Approximate values from a learned model

Calculations on CuPtCaSi<sub>2</sub> (I-4m2) with ML-DFT-r2SCAN yield a C66 of 34 GPa. With ML-DFT-r2SCAN, we obtain for Au<sub>2</sub>Pd<sub>10</sub>Ni<sub>6</sub>CuAl<sub>5</sub>La<sub>6</sub> (P3m1) a 700–1350 nm absorption cross section per volume of a sphere in water in the small-particle limit of 5.3 μm²/μm³.